Machine-learning estimates, not calculations

Q: What does surrogate HSE06 give for the Mn(i)–F(As) center in CuAu-I ordered InGaAs2 [P-4m2] (ordered alloy structure)?
A: The binding energy E_b for F(As)× + Mn(i)× -> (F(As)-Mn(i))× (isolated defects minus complex) is 0.91 eV.